Learned estimates of DFT results for possibly hypothetical materials.

Calculations on amorphous SiO2/HfO2 with an oxide layer of 75% Nd and 25% U with ML-r²SCAN (remark: a learned potential made the glass; this method failed a lab check; the HfO2 is largely crystalline) yield a threshold voltage shift ΔVth of -0.382 V.

With ML-r²SCAN, we obtain for a-SiO2/(Be,Ba)Ox/a-HfO2 (Be:Ba = 50:50 in the interlayer) (remark: a learned potential made the glass; this method failed a lab check; the HfO2 is largely crystalline) a threshold voltage shift ΔVth of -0.817 V.

Calculations on a-SiO2/(Al,Ge)Ox/a-HfO2 (Al:Ge = 50:50 in the interlayer) with ML-r²SCAN (remark: a learned potential made the glass; this method failed a lab check; the HfO2 is largely crystalline) yield a threshold voltage shift ΔVth of 0.121 V.

Calculations on a-SiO2/(Ta,Sn)Ox/a-HfO2 (Ta:Sn = 50:50 in the interlayer) with ML-r²SCAN (remark: a learned potential made the glass; this method failed a lab check; the HfO2 is largely crystalline) yield a threshold voltage shift ΔVth of -0.164 V.

With ML-r²SCAN, we obtain for amorphous SiO2/HfO2 with an oxide layer of 50% Po and 50% P (remark: a learned potential made the glass; this method failed a lab check; the HfO2 is largely crystalline) a threshold voltage shift ΔVth of -1.024 V.

With ML-r²SCAN, we obtain for a-SiO2/(P,Lu)Ox/a-HfO2 (P:Lu = 75:25 in the interlayer) (remark: a learned potential made the glass; this method failed a lab check; the HfO2 is largely crystalline) a threshold voltage shift ΔVth of -0.378 V.

Calculations on amorphous SiO2/HfO2 with an oxide layer of 75% Nd and 25% Ti with ML-r²SCAN (remark: a learned potential made the glass; this method failed a lab check; the HfO2 is largely crystalline) yield a threshold voltage shift ΔVth of -0.431 V.

Calculations on an amorphous SiO2/HfO2 gate stack with 3.6×10¹⁴ cations/cm² in its GaO_x dipole layer with ML-r²SCAN (remark: a learned potential made the glass; this method failed a lab check; the HfO2 is largely crystalline) yield a threshold voltage shift ΔVth of 0.134 V.

With ML-r²SCAN, we obtain for amorphous SiO2/HfO2 with an oxide layer of 50% La and 50% Sn, at 3.6×10¹⁴ cations/cm² (remark: a learned potential made the glass; this method failed a lab check; the HfO2 is largely crystalline) a threshold voltage shift ΔVth of -0.366 V.

Calculations on a-SiO2/(Ce,Nb)Ox/a-HfO2 (Ce:Nb = 75:25 in the interlayer) with ML-r²SCAN (remark: a learned potential made the glass; this method failed a lab check; the HfO2 is largely crystalline) yield a threshold voltage shift ΔVth of -0.467 V.

With ML-r²SCAN, we obtain for a-SiO2/(Cs,Li)Ox/a-HfO2 (Cs:Li = 75:25 in the interlayer) (remark: a learned potential made the glass; this method failed a lab check; the HfO2 is largely crystalline) a threshold voltage shift ΔVth of -2.052 V.

With ML-r²SCAN, we obtain for an amorphous SiO2/HfO2 gate stack with 10.9×10¹⁴ cations/cm² in its GdO_x dipole layer (remark: a learned potential made the glass; this method failed a lab check; the HfO2 is largely crystalline) a threshold voltage shift ΔVth of -0.446 V.

With ML-r²SCAN, we obtain for amorphous SiO2/HfO2 with an oxide layer of 75% Tb and 25% Mg (remark: a learned potential made the glass; this method failed a lab check; the HfO2 is largely crystalline) a threshold voltage shift ΔVth of -0.408 V.

With ML-r²SCAN, we obtain for amorphous SiO2/HfO2 with an oxide layer of 75% In and 25% Pr (remark: a learned potential made the glass; this method failed a lab check; the HfO2 is largely crystalline) a threshold voltage shift ΔVth of -0.291 V.

With ML-r²SCAN, we obtain for a-SiO2/(Ag,Sr)Ox/a-HfO2 (Ag:Sr = 75:25 in the interlayer) (remark: a learned potential made the glass; this method failed a lab check; the HfO2 is largely crystalline) a threshold voltage shift ΔVth of -1.058 V.

With ML-r²SCAN, we obtain for an amorphous SiO2/HfO2 gate stack with 10.9×10¹⁴ cations/cm² in its BiO_x dipole layer (remark: a learned potential made the glass; this method failed a lab check; the HfO2 is largely crystalline) a threshold voltage shift ΔVth of -0.719 V.

Calculations on amorphous SiO2/HfO2 with an oxide layer of 50% Al and 50% Y, at 10.9×10¹⁴ cations/cm² with ML-r²SCAN (remark: a learned potential made the glass; this method failed a lab check; the HfO2 is largely crystalline) yield a threshold voltage shift ΔVth of -0.171 V.

With ML-r²SCAN, we obtain for a-SiO2/(Ti,Sc)Ox/a-HfO2 (Ti:Sc = 75:25 in the interlayer) (remark: a learned potential made the glass; this method failed a lab check; the HfO2 is largely crystalline) a threshold voltage shift ΔVth of -0.066 V.

With ML-r²SCAN, we obtain for a-SiO2/(P,Zr)Ox/a-HfO2 (P:Zr = 50:50 in the interlayer) (remark: a learned potential made the glass; this method failed a lab check; the HfO2 is largely crystalline) a threshold voltage shift ΔVth of -0.293 V.

Calculations on amorphous SiO2/HfO2 with an oxide layer of 75% Ti and 25% Na with ML-r²SCAN (remark: a learned potential made the glass; this method failed a lab check; the HfO2 is largely crystalline) yield a threshold voltage shift ΔVth of -0.597 V.

Calculations on a-SiO2/(Li,Rb)Ox/a-HfO2 (Li:Rb = 75:25 in the interlayer) with ML-r²SCAN (remark: a learned potential made the glass; this method failed a lab check; the HfO2 is largely crystalline) yield a threshold voltage shift ΔVth of -1.323 V.

With ML-r²SCAN, we obtain for a-SiO2/(Eu,B)Ox/a-HfO2 (Eu:B = 75:25 in the interlayer) (remark: a learned potential made the glass; this method failed a lab check; the HfO2 is largely crystalline) a threshold voltage shift ΔVth of -0.380 V.

With ML-r²SCAN, we obtain for amorphous SiO2/HfO2 with an oxide layer of 50% Al and 50% Zr (remark: a learned potential made the glass; this method failed a lab check; the HfO2 is largely crystalline) a threshold voltage shift ΔVth of 0.038 V.

With ML-r²SCAN, we obtain for an amorphous SiO2/HfO2 gate stack with 10.9×10¹⁴ cations/cm² in its PoO_x dipole layer (remark: a learned potential made the glass; this method failed a lab check; the HfO2 is largely crystalline) a threshold voltage shift ΔVth of -0.844 V.